Estimated by a model fitted to DFT

ML-estimated r2SCAN+rVV10 predicts that cubic iron rhodium (100)/hexagonal YCu5(10-10) has a work of interfacial separation of 3.45 J m-2.
ML-estimated r2SCAN+rVV10 gives rhombohedral RbLaO2(10-14)/B1 sodium hydride (100) a work of interfacial separation of 0.36 J m-2.
ML-estimated r2SCAN+rVV10 predicts that trigonal dititanium oxide (10-10)/face-centered cubic gold(100) has a work of interfacial separation of 4.2 J m-2.
ML-estimated r2SCAN+rVV10 gives I4/mcm Zr2Ni(110) on Pm-3m YZn(100) a work of interfacial separation of 3.07 J m-2.
ML-estimated r2SCAN+rVV10 predicts that P4/mmm BaNb4O6(100) on Fm-3m ThP(100) has a work of interfacial separation of 2.35 J m-2.
ML-estimated r2SCAN+rVV10 gives orthorhombic Ca3SiO(100)/orthorhombic phosphorus(010) a work of interfacial separation of 1.17 J m-2.
ML-estimated r2SCAN+rVV10 predicts that 4H silicon carbide (11-20)/orthorhombic Sr2Sn(100) has a work of interfacial separation of 1.41 J m-2.
ML-estimated r2SCAN+rVV10 gives the C54-structured titanium disilicide (010)–lead(001) interface (remark: this method has passed no lab check, and failed one on pairs that react) a work of separation (WoS) of 1.22 J m-2.
ML-estimated r2SCAN+rVV10 gives the Ti-terminated titanium diboride (0001)–niobium(110) interface (remark: this method has passed no lab check, and failed one on pairs that react) a work of separation (WoS) of 4.91 J m-2.
ML-estimated r2SCAN+rVV10 predicts that P63/mmc NiSb(0001) on P63/mmc Pt2Si3(0001) has a work of interfacial separation of 3.89 J m-2.
ML-estimated r2SCAN+rVV10 gives CsCl-type HoRh(100)/tetragonal Ti5Si4(101) a work of interfacial separation of 4.23 J m-2.
ML-estimated r2SCAN+rVV10 gives tetragonal platinum(II) sulfide (001)/cubic strontium selenide (100) a work of interfacial separation of 0.34 J m-2.
ML-estimated r2SCAN+rVV10 predicts that orthorhombic nickel monosilicide (001)/tetragonal AlInP2(100) [zincblende (110)] (remark: this method failed a lab check: work of separation) has a work of interfacial separation of 1.72 J m-2.
ML-estimated r2SCAN+rVV10 predicts that Pnma LaYO3(100) on R3m GeTe(11-20) has a work of interfacial separation of 1.11 J m-2.
ML-estimated r2SCAN+rVV10 gives inverse perovskite Ti3InN(100)/α-Tl(0001) a work of interfacial separation of 1.55 J m-2.
ML-estimated r2SCAN+rVV10 predicts that I4/mcm Zr2Ni(211) on P-3m1 MgI2(01-11) (remark: this method failed a lab check: work of separation) has a work of interfacial separation of 1.03 J m-2.